These calculated values have been blurred a little, so none is exact

{"compound": "α-Al2O3", "space_group": "R-3c", "system": "N on O's site next to Si on Al's site", "method": "approximate HSE", "transition level above valence band (+2/+1) [eV]": 0.65}
{"compound": "gallium monoarsenide", "system": "Ga antisite on the As site adjacent to substitutional O on the As site (Ga_As–O_As)", "method": "approximate HSE", "transition level above valence band (0/-1) [eV]": -0.04}
{"compound": "baddeleyite (zirconium oxide)", "system": "substitutional C on the O site adjacent to substitutional Sc on the Zr site (C_O–Sc_Zr)", "method": "approximate HSE", "remark": "C_O–Sc_Zr(+3) has rearranged away from the named sites", "transition level above valence band (+3/+1) [eV]": 3.7}
{"compound": "gallium mononitride", "system": "substitutional Cd on the Ga site adjacent to a Ga vacancy defect (Cd_Ga–Vac_Ga)", "method": "approximate HSE", "remark": "Cd_Ga–v_Ga(+2) can rearrange into a lower defect; the host may rearrange around Cd_Ga–v_Ga(+2); Cd_Ga–v_Ga(+1) can rearrange into a lower defect; the host may rearrange around Cd_Ga–v_Ga(+1); Cd_Ga–v_Ga can rearrange into a lower defect", "transition level above valence band (+2/+1) [eV]": 0.39}
{"compound": "carbon", "space_group": "Fd3̄m, #227", "system": "substitutional Al adjacent to substitutional Al (Al_C–Al_C)", "method": "approximate HSE", "transition level above valence band (-1/-2) [eV]": 4.49}
{"compound": "ferroelectric orthorhombic hafnium dioxide", "system": "substitutional La on the Hf site adjacent to the H interstitial (La_Hf–Hᵢ)", "method": "approximate HSE", "transition level above valence band (0/-2) [eV]": 3.89}
{"compound": "bromellite (beryllium monoxide)", "system": "substitutional B on the Be site adjacent to a Be vacancy defect (B_Be–Vac_Be)", "method": "approximate HSE", "transition level above valence band (+2/+1) [eV]": 0.36}
{"compound": "hafnon (hafnium(IV) silicate)", "system": "Hf vacancy defect (Vac_Hf)", "method": "approximate HSE", "remark": "the host may rearrange around v_Hf(+2); the host may rearrange around v_Hf(+1)", "transition level above valence band (+2/+1) [eV]": 1.16}
{"compound": "wurtzite AlN", "space_group": "P63mc", "system": "Si on Al's site next to a vacancy of N", "method": "approximate HSE", "transition level above valence band (-1/-3) [eV]": 5.28}
{"compound": "β-Ga2O3", "space_group": "C2/m", "system": "Ge on Ga's site next to Ge on Ga's site", "method": "approximate HSE", "remark": "at or just beyond a band edge in HSE06", "transition level above valence band (+2/0) [eV]": 3.98}
{"compound": "hafnium zirconate", "space_group": "Pc, #7", "system": "substitutional Al on the Zr site adjacent to substitutional Ga on the Hf site (Al_Zr–Ga_Hf), ordered arrangement of the alloy atoms", "method": "approximate HSE", "remark": "the host may rearrange around Al_Zr–Ga_Hf(0)", "transition level above valence band (0/-2) [eV]": 2.25}
{"compound": "hexagonal lanthanum(III) oxide", "system": "substitutional Zr on the La site adjacent to a La vacancy defect (Zr_La–Vac_La)", "method": "approximate HSE", "remark": "the host may rearrange around Zr_La–v_La(-4); Zr_La–v_La(-4) may not be converged", "transition level above valence band (-3/-4) [eV]": 5.23}
{"compound": "3C-carborundum", "space_group": "F4̄3m, #216", "system": "substitutional Cl on the C site (Cl_C)", "method": "approximate HSE", "transition level above valence band (+2/+1) [eV]": 1.49}
{"compound": "alpha-quartz silicon(IV) oxide", "space_group": "P3₂21, #154", "system": "substitutional C on the O site adjacent to substitutional Sn on the Si site (C_O–Sn_Si)", "method": "approximate HSE", "remark": "C_O–Sn_Si(-2) has rearranged away from the named sites", "transition level above valence band (-1/-2) [eV]": 5.24}
{"compound": "cubic boron monoarsenide", "space_group": "F4̄3m, #216", "system": "substitutional Be on the B site adjacent to substitutional Si on the As site (Be_B–Si_As)", "method": "approximate HSE", "transition level above valence band (0/-1) [eV]": 0.61}
{"compound": "diamond cubic Si", "space_group": "Fd-3m", "system": "S on Si's site next to interstitial Ni", "method": "approximate HSE", "transition level above valence band (+2/+1) [eV]": 0.68}
{"compound": "2H-tungsten(IV) sulfide", "space_group": "P6₃/mmc, #194", "system": "substitutional N on the S site adjacent to substitutional Nb on the W site (N_S–Nb_W)", "method": "approximate HSE", "transition level above valence band (0/-1) [eV]": -0.07}
{"compound": "indium monophosphide", "system": "substitutional N on the P site adjacent to an In vacancy defect (N_P–Vac_In)", "method": "approximate HSE", "remark": "N_P–v_In(+1) can rearrange into a lower defect; the host may rearrange around N_P–v_In(+1); N_P–v_In can rearrange into a lower defect", "transition level above valence band (+1/-2) [eV]": 0.86}
{"compound": "disilicon dinitride oxide", "space_group": "Cmc2₁, #36", "system": "substitutional B on the Si site adjacent to substitutional P on the Si site (B_Si–P_Si)", "method": "approximate HSE", "transition level above valence band (0/-2) [eV]": 5.47}
{"compound": "h-boron nitride", "system": "substitutional C on the B site adjacent to a N antisite on the B site (C_B–N_B)", "method": "approximate HSE", "transition level above valence band (+1/0) [eV]": 2.33}
{"compound": "rhombohedral lanthanum aluminum oxide", "space_group": "R3̄c, #167", "system": "La vacancy defect (Vac_La)", "method": "approximate HSE", "transition level above valence band (-1/-2) [eV]": 1.12}
{"compound": "indium gallium zinc oxide", "space_group": "P2/m, #10", "system": "oxygen–zinc divacancy (Vac_O–Vac_Zn), ordered arrangement of the alloy atoms", "method": "approximate HSE", "remark": "at or just beyond a band edge in HSE06", "transition level above valence band (0/-2) [eV]": 2.59}
{"compound": "zirconium(IV) silicate", "space_group": "I4₁/amd, #141", "system": "substitutional F on the O site adjacent to an O vacancy defect (F_O–Vac_O)", "method": "approximate HSE", "transition level above valence band (-1/-2) [eV]": 5.33}
{"compound": "rutile tin(IV) oxide", "space_group": "P4₂/mnm, #136", "system": "substitutional F on the O site adjacent to a Sn vacancy defect (F_O–Vac_Sn)", "method": "approximate HSE", "remark": "F_O–v_Sn can rearrange into a lower defect", "transition level above valence band (-2/-3) [eV]": 2.06}